A fitted model's guesses for possibly hypothetical materials

monoclinic Li2AgBi (P21) was studied in ML-r2SCAN, where its imaginary part of the interband dielectric function at 1.25 eV equals 14.7.